Estimates for ideal, clean interfaces

pyrite-type palladium diantimonide (100) on an antiperovskite Na3OCl(100) substrate
functional: estimated r²SCAN+rVV10
remark: this method failed a lab check: work of separation
work of separation: 1.1 J/m²

Cmc21 WP2(010) on P63/mmc NiAs(10-10)
functional: estimated r²SCAN+rVV10
work of separation: 1.2 J/m²

cubic lanthanum(111) on a tetragonal Cr5B3(112) substrate
functional: estimated r²SCAN+rVV10
work of separation: 3.6 J/m²

P63/mmc NbSe2(0001) on P-6m2 NbN(10-10)
functional: estimated r²SCAN+rVV10
work of separation: 0.6 J/m²

Fm-3m PtSn2(110) on P-3m1 Ag2F(10-10)
functional: estimated r²SCAN+rVV10
work of separation: 1.3 J/m²

Pm-3m HfIr3(100) on I4/mmm Gd2BiO2(001)
functional: estimated r²SCAN+rVV10
work of separation: 4.2 J/m²

hexagonal dihafnium sulfide (10-12) on a monoclinic tantalum diarsenide (20-1) substrate
functional: estimated r²SCAN+rVV10
work of separation: 3.5 J/m²

nickel monoaluminide (110) bonded to Mg-terminated aluminium diboride-type magnesium diboride (0001)
functional: estimated r²SCAN+rVV10
remark: this method has passed no lab check, and failed one on pairs that react
work of separation: 2.6 J/m²

monoclinic Nb2Se3(10-1) on a fcc nickel(110) substrate
functional: estimated r²SCAN+rVV10
work of separation: 1.9 J/m²

P4/nmm PrOCl(001) on C2/m Al2O3(100)
functional: estimated r²SCAN+rVV10
work of separation: 0.3 J/m²

Pnnm RuSb2(010) on F-43m BP(110)
functional: estimated r²SCAN+rVV10
work of separation: 1.4 J/m²

Cmcm YGe3(010) on P63/mmc Be(0001)
functional: estimated r²SCAN+rVV10
work of separation: 2.5 J/m²

Cmmm Ta5B6(010) on Pnma PdGe(101)
functional: estimated r²SCAN+rVV10
work of separation: 3.2 J/m²

rhodium(001) bonded to B-terminated CuAl2-type dimolybdenum boride (001)
functional: estimated r²SCAN+rVV10
remark: this method has passed no lab check, and failed one on pairs that react
work of separation: 5.4 J/m²

cubic TaIr3(111) on a hexagonal niobium gallium carbide (0001) substrate
functional: estimated r²SCAN+rVV10
work of separation: 5.8 J/m²

cubic strontium oxide (100) on a tetragonal Ca4Sb2O(001) substrate
functional: estimated r²SCAN+rVV10
work of separation: 0.6 J/m²